1. Sr5Ge3 on GaAs(110): ML-DFT-r2SCAN interfacial energy γ -0.39 J/m2